Calculated results with some random noise added

approximate DFT-HSE06 predicts that the Sr-Y pair (Sr_Hf–Y_Hf) in m-HfO2 (remark: the host may rearrange around Sr_Hf–Y_Hf(0); the host may rearrange around Sr_Hf(+2); the host may rearrange around Y_Hf(+1)) has a binding energy E_b for Fermi level at the host's own trapped hole's level (positive if bound) of -0.04 eV.